Estimates for ideal, clean interfaces

At the ML-predicted r2SCAN+rVV10 level, strontium zinc oxide (001)/beryllium sulfide (111)B shows a separation work of 1.71 J/m2.
According to ML-predicted r2SCAN+rVV10, copper diselenide (010)/molybdenum trioxide (100) (remark: this method failed a lab check: work of separation) has a separation work of 0.23 J/m2.
According to ML-predicted r2SCAN+rVV10, indium(101)/lithium sulfide (110) (remark: this method failed a lab check: work of separation) has a separation work of 0.45 J/m2.
According to ML-predicted r2SCAN+rVV10, zinc(0001) bonded to baddeleyite-structured hafnium oxide (111) (remark: this method failed a lab check: a work of adhesion's change between two substrates) has an ideal work of separation (W_sep) of 0.55 J/m2.